Machine-learning estimates for real and hypothetical materials (not simulated directly)

Task: estimate the ML-r²SCAN with spin–orbit coupling result for tetragonal C<sub>2</sub>H<sub>3</sub>InO<sub>5</sub> [#122].
Answer: spin splitting of the valence band 0.10 meV

Q: What does ML-r²SCAN with spin–orbit coupling give for monoclinic Na<sub>2</sub>ThBeAlAg<sub>3</sub>Te<sub>7</sub> [#12]?
A: The spin splitting of the valence band is 0.00 meV.

Q: What does ML-r²SCAN with spin–orbit coupling give for CsRb(IO3)2 [Pm]?
A: The spin splitting of the valence band is 20.97 meV.

Task: estimate the ML-r²SCAN with spin–orbit coupling result for monoclinic AgSeAlS<sub>3</sub> [#8].
Answer: spin splitting of the valence band 7.06 meV

Q: What does ML-r²SCAN with spin–orbit coupling give for Ba2ZrOsO6 [Fm-3m]?
A: The spin splitting of the valence band is 0.00 meV.

Task: estimate the ML-r²SCAN with spin–orbit coupling result for hexagonal Na<sub>3</sub>Y<sub>3</sub>(BO<sub>3</sub>)<sub>4</sub> [#186].
Answer: spin splitting of the valence band 0.01 meV

Q: What does ML-r²SCAN with spin–orbit coupling give for Cs7Rb4NaTe12As4 [P2221]?
A: The spin splitting of the valence band is 0.47 meV.

Q: What does ML-r²SCAN with spin–orbit coupling give for Rb3AsSn2O6 [P-3m1]?
A: The spin splitting of the valence band is 0.00 meV.